Approximate values: calculated results with some random noise added.

The approximate r²SCAN+rVV10 with HSE06 band edges value of the VBM of InGaSb<sub>2</sub> relative to La<sub>2</sub>SiO<sub>5</sub> for X<sub>1</sub>-La<sub>2</sub>SiO<sub>5</sub>(010) covered by tetragonal InGaSb<sub>2</sub>(100) [zincblende (110)] is 3.4 eV.
With exchange and correlation described by approximate r²SCAN, the 3D migration barrier for Be interstitial migration in fluorite-type calcium fluoride (charge state +2) is 0.9 eV.
With exchange and correlation described by approximate HSE06 with spin–orbit coupling, the CBM of InSb relative to InAs<sub>0.125</sub>Sb<sub>0.875</sub> for the InAsSb (87.5% Sb)/indium antimonide heterojunction (substrate: InAs<sub>0.125</sub>Sb<sub>0.875</sub>(110)) (remark: a layer has next to no gap) is about 0.36 eV.
The approximate HSE06 value of the ε(+5/+3) − E<sub>v</sub> for the (S<sub>O</sub> + Ag<sub>Zn</sub>) complex in wurtzite zinc oxide (P6<sub>3</sub>mc, #186) (remark: Ag_Zn–S_O(+5) can rearrange into a lower defect; Ag_Zn–S_O(+5) has rearranged away from the named sites; the host may rearrange around Ag_Zn–S_O(+5); Ag_Zn–S_O(+5) may not be converged) is about 0.76 eV.
For reference, the approximate r²SCAN per-defect segregation energy for the S-decorated Σ9(221) GB of Mo (interstitial position 3) is about -2.5 eV.
We consider diffusion of Au-site Co via Au vacancies in fcc gold, for which the approximate r²SCAN impurity-vacancy binding energy (positive for attraction) is 0.07 eV.
For a system consisting of Sb replacing Ge or Si at the interface between Si<sub>0.5</sub>Ge<sub>0.5</sub> and the Si(110) substrate (1.19×10¹⁴ per cm²) (remark: the alloy is an ordered stand-in), the approximate r²SCAN E(Ge site, 2nd Si<sub>0.5</sub>Ge<sub>0.5</sub> atomic layer) − E(main interface site) is 0.02 eV.
Within approximate r²SCAN+rVV10, the work of separation for a film of L12 ThRh<sub>3</sub>(100) on monoclinic arsenic telluride (100) (remark: this method failed a lab check: work of separation) comes to 3.41 J/m^2.
For a system consisting of the (In<sub>Ga</sub> + Al<sub>Ga</sub>) complex in β-gallium oxide (C2/m, #12), the approximate HSE06 pair binding energy (neutral pair from neutral constituents, energy released on pairing) is about -0.3 eV.
The short answer is that the approximate HSE06 3D migration barrier for Na interstitial migration in zinc blende boron arsenide (charge state +1) is about 1.79 eV.
Applied to the cadmium telluride/MgSTe (93.75% Te) heterojunction (substrate: CdTe(110)), approximate HSE06 with spin–orbit coupling gives the CBM of MgS<sub>0.0625</sub>Te<sub>0.9375</sub> relative to CdTe as about 0.7 eV.
Within approximate HSE06, the 3D migration barrier for Mn interstitial migration in diamond-cubic carbon (charge state 0, unpaired electrons: 1) (remark: If the spin changes on the way, to 3 unpaired electrons, the barrier in r2SCAN could be as low as 1.38 eV; If the spin changes on the way, to 3 unpaired electrons, the barrier in HSE06 could be as low as 0.82 eV) comes to 0.8 eV.
In approximate r²SCAN+rVV10, the work of separation associated with thallium(0001)/vanadium monoboride (111) is 1.31 J/m^2.
